Formula & Symmetry & Method & Phonon contribution to the Helmholtz free energy (T = 200 K) [meV/atom] \\
\hline
orthorhombic BaSr3GeN4 & Pnna, No. 52 & ML-r²SCAN & 29.2 \\
monoclinic strontium barium cobalt nitride SrBaCoN2 & C2/m, No. 12 & ML-r²SCAN & 23.9 \\
triclinic CaSbF7 & P-1, No. 2 & ML-r²SCAN & 38.8 \\
orthorhombic nickel chromium titanium sulfide NiCrTiS4 & Pccm, No. 49 & ML-r²SCAN & 30.0 \\
monoclinic PbSc3RbI3Cl9 & Cc, No. 9 & ML-r2SCAN+rVV10 & -9.1 \\
tetragonal intermetallic Pd5ZnTl & P4/mmm, No. 123 & ML-r²SCAN & -10.0 \\
orthorhombic intermetallic Mg3Ni2Ga3 & Cmcm, No. 63 & ML-r²SCAN & 12.5 \\
triclinic K2S2O8 (potassium persulfate) & P-1, No. 2 & ML-r²SCAN & 69.3 \\
triclinic calcium yttrium tungsten oxide Ca2YWO6 & P-1, No. 2 & ML-r2SCAN+U & 48.3 \\
cubic intermetallic Nb3Al5V2Fe7 & F-43m, No. 216 & ML-r²SCAN & 33.1 \\
monoclinic Y2BaGe3N4O4 & Pc, No. 7 & ML-r²SCAN & 56.1 \\
Cu3O2F4 & P2 & ML-r2SCAN+U & 45.3 \\
monoclinic In6Ge2PbSe12 & C2/m, No. 12 & ML-r²SCAN & -13.9 \\
monoclinic ordered Y2Se2.5S0.5 & C2/m, No. 12 & ML-r²SCAN & -0.7 \\
Sr2CaAl2As4 & C2/m & ML-r2SCAN+rVV10 & 7.1 \\
orthorhombic intermetallic ScRuGa2 & Cmcm, No. 63 & ML-r²SCAN & 8.2 \\
monoclinic Zn3Co3As4O16 & P2_1/c, No. 14 & ML-r2SCAN+U & 59.0 \\
CaSc2O4 & P4/n & ML-r²SCAN & 56.6 \\
cubic thorium aluminum carbide Th3Al2C & P4_132, No. 213 & ML-r²SCAN & 5.7 \\
Mg5Ti4Cr4P6O32 & R-3 & ML-r2SCAN+U & 81.3 \\
orthorhombic hafnium zirconium titanium sulfide Hf3Zr2Ti4S3 & Imma, No. 74 & ML-r²SCAN & 19.4 \\
monoclinic MnSrSb4O12 & C2/c, No. 15 & ML-r2SCAN+U & 59.2 \\
monoclinic rubidium thallium protactinium telluride Rb2TlPaTe4 & P2/m, No. 10 & ML-r²SCAN & -34.6 \\
monoclinic Fe6Ba3As2O17 & Cc, No. 9 & ML-r²SCAN & 52.7 \\
trigonal manganese tantalum oxide Mn4Ta2O9 & P-3c1, No. 165 & ML-r²SCAN & 49.7 \\
monoclinic tantalum niobium tin oxide TaNbSn2O9 & C2/c, No. 15 & ML-r²SCAN & 61.2 \\
tetragonal V2Lu2Si3O12 & I4_1/acd, No. 142 & ML-r2SCAN+U & 76.2 \\
trigonal barium nickel platinum oxide BaNiPtO6 & P312, No. 149 & ML-r2SCAN+U & 56.9 \\
monoclinic strontium erbium vanadium oxide Sr2ErVO6 & P2_1/c, No. 14 & ML-r²SCAN & 41.1 \\
tetragonal CaP2B2C & I4/mmm, No. 139 & ML-r²SCAN & 78.5 \\
NaAlGe2O6 & C2/c & ML-r²SCAN & 69.2 \\
cubic Ge3Zn & Pm-3m, No. 221 & ML-r²SCAN & -1.5 \\